- La4CoAl in F-43m, No. 216: ML-r2SCAN transport spin polarization P_t 0 %
- Hf20.6Sr19O60.3 glass: ML-r2SCAN with HSE06's shift (remark: a learned potential made the glass; this method failed a lab check) refractive index n at λ = 633 nm 1.909
- LiCl in P63mc: ML-r2SCAN and r2SCAN+rVV10 sub-gap reflectivity R 0.0468
- Ba2Ir4Cr3Bi in I-4m2, No. 119: ML-r2SCAN ⟨ε_2^inter⟩ (800–2500 nm) 30.1